Properties predicted by machine learning for materials that may not exist (not simulated directly):

Calculations on Te57Y26Ga17 glass with ML-r²SCAN (remark: a learned potential made the glass) yield a static k value of 19.
Calculations on amorphous Ga63K37 oxide with ML-r²SCAN (remark: a learned potential made the glass) yield a static k value of 9.
With ML-r²SCAN, we obtain for SnO2-ZnO-GeO2 glass (molar ratio 77:15:8) (remark: a learned potential made the glass) a static k value of 14.
Calculations on amorphous Si85Cu11Al4 oxynitride with 44% N with ML-r²SCAN (remark: a learned potential made the glass) yield a static k value of 6.6.
Calculations on amorphous Sn48Zn26Hf26 oxide with ML-r²SCAN (remark: a learned potential made the glass) yield a static k value of 16.
With ML-r²SCAN, we obtain for Al2O3–B2O3–SiO2 glass (54.1 mol% Al2O3, 29.4 mol% B2O3, 16.5 mol% SiO2) (remark: a learned potential made the glass) a static k value of 6.4.
With ML-r²SCAN, we obtain for MgO-Y2O3 glass (molar ratio 93.6:6.4) (remark: a learned potential made the glass) a static k value of 11.
With ML-r²SCAN, we obtain for Nb2O5–Al2O3–ZnO glass (61.8 mol% Nb2O5, 20 mol% Al2O3, 18.2 mol% ZnO) (remark: a learned potential made the glass) a static k value of 18.
Calculations on amorphous Hf88Y9Ge3 oxide with ML-r²SCAN (remark: a learned potential made the glass) yield a static k value of 19.
With ML-r²SCAN, we obtain for amorphous Al55Hf38Ti7 oxide (remark: a learned potential made the glass) a static k value of 14.
Calculations on amorphous Sn70Te30 oxide with ML-r²SCAN (remark: a learned potential made the glass) yield a static k value of 15.
Calculations on amorphous Nb50Sn45In5 oxide with ML-r²SCAN (remark: a learned potential made the glass) yield a static k value of 18.
Calculations on SiO2-ZrO2-HfO2-TiO2 glass (molar ratio 38:34:22:6) with ML-r²SCAN (remark: a learned potential made the glass) yield a static k value of 12.
Calculations on amorphous Ta75Hf25 oxynitride with 11% N with ML-r²SCAN (remark: a learned potential made the glass) yield a static k value of 20.
Calculations on GeO2–Ta2O5 glass (71.8 mol% GeO2, 28.2 mol% Ta2O5) with ML-r²SCAN (remark: a learned potential made the glass) yield a static k value of 11.
Calculations on TiO2–BaO glass (70 mol% TiO2, 30 mol% BaO) with ML-r²SCAN (remark: a learned potential made the glass) yield a static k value of 21.
Calculations on amorphous As67Nb24B9 oxynitride with 56% N with ML-r²SCAN (remark: a learned potential made the glass) yield a static k value of 17.
Calculations on Sc2O3–K2O–SiO2–Al2O3 glass (32.3 mol% Sc2O3, 24.2 mol% K2O, 38.7 mol% SiO2, 4.8 mol% Al2O3) with ML-r²SCAN (remark: a learned potential made the glass) yield a static k value of 10.
Calculations on amorphous Zr78Se22 oxide with ML-r²SCAN (remark: a learned potential made the glass) yield a static k value of 20.
With ML-r²SCAN, we obtain for amorphous In81Hf19 oxide (remark: a learned potential made the glass) a static k value of 17.
With ML-r²SCAN, we obtain for amorphous Nb49La27Sc24 oxide (remark: a learned potential made the glass) a static k value of 23.
With ML-r²SCAN, we obtain for amorphous Al82W18 oxynitride with 46% N (remark: a learned potential made the glass) a static k value of 11.
With ML-r²SCAN, we obtain for Se70Ge26Ga4 glass (remark: a learned potential made the glass) a static k value of 8.
Calculations on La2O3-TeO2-Bi2O3 glass (molar ratio 78.2:18.2:3.6) with ML-r²SCAN (remark: a learned potential made the glass) yield a static k value of 25.
Calculations on WO3–SnO2–GeO2–ZnO glass (34 mol% WO3, 32 mol% SnO2, 19 mol% GeO2, 15 mol% ZnO) with ML-r²SCAN (remark: a learned potential made the glass) yield a static k value of 11.
Calculations on Lu2O3–SiO2–SnO2 glass (38.9 mol% Lu2O3, 34.7 mol% SiO2, 26.4 mol% SnO2) with ML-r²SCAN (remark: a learned potential made the glass) yield a static k value of 12.
With ML-r²SCAN, we obtain for Si0.83B0.1Ca0.07O1.19N0.46 glass (remark: a learned potential made the glass) a static k value of 5.5.
With ML-r²SCAN, we obtain for HfO2–Ga2O3–La2O3 glass (79.5 mol% HfO2, 13.3 mol% Ga2O3, 7.2 mol% La2O3) (remark: a learned potential made the glass) a static k value of 18.
Calculations on amorphous Si64Ni36 oxynitride with 49% N with ML-r²SCAN (remark: a learned potential made the glass) yield a static k value of 8.
Calculations on TiO2–GeO2–SiO2–Lu2O3 glass (37.9 mol% TiO2, 35.9 mol% GeO2, 23.6 mol% SiO2, 2.6 mol% Lu2O3) with ML-r²SCAN (remark: a learned potential made the glass) yield a static k value of 9.
With ML-r²SCAN, we obtain for Si0.81Ca0.19O1.06N0.5 glass (remark: a learned potential made the glass) a static k value of 7.3.
With ML-r²SCAN, we obtain for amorphous Ni89Mg11 oxide (remark: a learned potential made the glass) a static k value of 12.